A fitted model's guesses for possibly hypothetical materials (not first-principles results)

ML-r2SCAN run on ZrO₂–crystalline NbZr interface, with 2 O/nm² at the interface (remark: a learned potential made the glass) finished: unrelaxed work of separation = 3.82 J/m²
ML-r2SCAN run on Al5Fe5Sn4Ge6 (P2/m) finished: shear modulus = 60 GPa
ML-r2SCAN run on TaV₂C (P6₃/mmc) finished: plasma frequency = 3.74 eV
ML-r2SCAN run on LiAg2H9C15O9 (R3m) finished: electronic permittivity = 2.91
ML-r2SCAN run on Mg₃N (Cmcm), nitrogen–magnesium anti-site defect pair, charge: 0 finished: energy to exchange two nearby atoms = 4.77 eV
ML-r2SCAN run on Li2Ta5Co3Ir3Al2Ga3 (C2) finished: bulk modulus = 202 GPa
ML-r²SCAN+rVV10 run on amorphous GeAsSeS (atomic ratio Ge:As:Se:S = 25:23:4:48) (remark: a learned potential made the glass) finished: formation energy = -0.16 eV/atom
ML-r2SCAN run on carbon in platinum at 500 K finished: free energy of segregation to grain boundaries = -0.37 eV
ML-r2SCAN run on Mn₃O(0 0 1) surface (Pmma) finished: work function = 3.92 eV
ML-r2SCAN run on Y₅PtCu₄ (P4/mmm) finished: bulk modulus = 83 GPa
ML-r2SCAN run on Sc2ZrZn9 (R-3m) finished: predicted band gap = 0.00 eV
ML-r2SCAN run on largely disordered Y3Si on amorphous Al2O3 with 4.5 O/nm² between them (remark: a learned potential made the glass) finished: unrelaxed work of separation = 3.58 J/m²